Q: What does ML-r²SCAN+rVV10 give for the (001) surface plane of Mg(PO3)2·2H2O in P2_1/c (from the bulk band edges)?
A: The ionization energy is 8.48 eV.

Q: What does ML-DFT (r2SCAN) give for the (10-13) surface plane of Ba3(GaO3)As in P6_3/mmc (from the bulk band edges)?
A: The ionization energy is 2.38 eV.

Q: What does ML-hybrid DFT (HSE06) give for the (-131) surface of Cs2Rb3ErGa4S10 in P-1 (from the bulk band edges) (remark: 4f levels left out)?
A: The ionization energy is 5.40 eV.

Q: What does ML-hybrid DFT (HSE06) give for the (20-1) surface plane of selenious anhydride (SeO2) in C2 (from the bulk band edges)?
A: The ionization energy is 8.20 eV.

Task: estimate the ML-r²SCAN+U result for the (001) surface of Li3VF6 in P21/c (from the bulk band edges).
Answer: ionization energy 5.47 eV

Q: What does ML-r²SCAN+rVV10 give for the (001) surface plane of CdIn2SeS3 in P2/m (from the bulk band edges)?
A: The ionization energy is 6.55 eV.

Q: What does ML-DFT (r2SCAN) give for the (201) surface of RaSr3O4 in Cmmm (from the bulk band edges)?
A: The ionization energy is 3.48 eV.

Q: What does ML-DFT (r2SCAN) give for the (001) surface plane of caesium bifluoride (CsHF2) in I4/mcm (from the bulk band edges)?
A: The ionization energy is 7.26 eV.

Q: What does ML-hybrid DFT (HSE06) give for the (110) surface plane of BaErAgS3 in C2/m (from the bulk band edges) (remark: 4f levels left out)?
A: The ionization energy is 5.16 eV.

Task: estimate the ML-DFT (r2SCAN) result for the (001) surface plane of Sn2GeF5 in C2/m (from the bulk band edges).
Answer: ionization energy 5.70 eV

Task: estimate the ML-hybrid DFT (HSE06) result for the (103) surface plane of Sr4Ga2Te2S5 in I4_1/amd (from the bulk band edges).
Answer: ionization energy 4.99 eV

Q: What does ML-r²SCAN+rVV10 give for the (011) surface plane of GaSe2 in P1 (from the bulk band edges)?
A: The ionization energy is 5.53 eV.